| compound | method | remark | hole barrier from the first layer into the second [eV] |
|---|---|---|---|
| Zn0.6875Cd0.3125S/ZnS0.0625Se0.9375 on GaAs(001) | ML-HSE06 with spin–orbit coupling | this method failed a lab check | -0.5 |
| interface of Al$_{0.4375}$In$_{0.5625}$As with Ga$_{0.25}$In$_{0.75}$As, coherently strained to (001)-oriented GaP | ML-HSE06 with spin–orbit coupling | this method failed a lab check | -0.3 |
| In0.4375Ga0.5625As/GaAs0.3125Sb0.6875 on GaSb(001) | ML-HSE06 with spin–orbit coupling | this method failed a lab check | -0.3 |
| In0.75Ga0.25P/Zn0.75Mg0.25Se on InP(001) | ML-HSE06 with spin–orbit coupling | this method failed a lab check | 0.6 |
| Si/Si0.59375Ge0.3125Sn0.09375 on Si0.6875Ge0.3125(001) | ML-HSE06 with spin–orbit coupling | this method failed a lab check | -0.5 |
| interface of Ga$_{0.5}$Al$_{0.5}$Sb with Ga$_{0.8125}$In$_{0.1875}$Sb, coherently strained to (001)-oriented InAs | ML-HSE06 with spin–orbit coupling | this method failed a lab check | -0.3 |
| Zn0.5Cd0.5Te/Zn0.4375Mg0.5625Te on GaSb(110) | ML-HSE06 with spin–orbit coupling | this method failed a lab check | 0.5 |
| interface of Hg$_{0.375}$Cd$_{0.625}$Se$_{0.5625}$Te$_{0.4375}$ with Cd$_{0.875}$Mg$_{0.125}$Se$_{0.25}$Te$_{0.75}$, coherently strained to (001)-oriented CdTe | ML-HSE06 with spin–orbit coupling | this method failed a lab check | 0.1 |
| interface of Ge with AlP$_{0.0625}$As$_{0.9375}$, coherently strained to (110)-oriented Si$_{0.75}$Ge$_{0.25}$ | ML-HSE06 with spin–orbit coupling | this method failed a lab check | 1.3 |
| GaSb/Al0.25Ga0.75Sb on GaAs0.1875Sb0.8125(001) | ML-HSE06 with spin–orbit coupling | this method failed a lab check | 0.1 |
| interface of In$_{0.375}$Ga$_{0.625}$As$_{0.8125}$Sb$_{0.1875}$ with MgS, coherently strained to (001)-oriented Al$_{0.3125}$Ga$_{0.6875}$P | ML-HSE06 with spin–orbit coupling | this method failed a lab check | 2.5 |
| interface of Ga$_{0.75}$In$_{0.25}$As with Ga$_{0.1875}$In$_{0.8125}$As, coherently strained to (001)-oriented In$_{0.25}$Ga$_{0.75}$As | ML-HSE06 with spin–orbit coupling | this method failed a lab check | -0.2 |
| AlSb/In0.375Ga0.625P on InP(001) | ML-HSE06 with spin–orbit coupling | this method failed a lab check | 0.6 |
| Al0.1875Ga0.8125N/In0.25Al0.6875Ga0.0625N on GaN(0001) | ML-HSE06 with spin–orbit coupling | this method failed a lab check | 0.0 |
| interface of Ga$_{0.4375}$In$_{0.5625}$As with Al$_{0.75}$In$_{0.25}$As, coherently strained to (110)-oriented GaAs | ML-HSE06 with spin–orbit coupling | this method failed a lab check | 0.5 |
| interface of Al$_{0.625}$In$_{0.375}$Sb with AlSb$_{0.5}$As$_{0.5}$, coherently strained to (110)-oriented GaAs | ML-HSE06 with spin–orbit coupling | this method failed a lab check | 0.8 |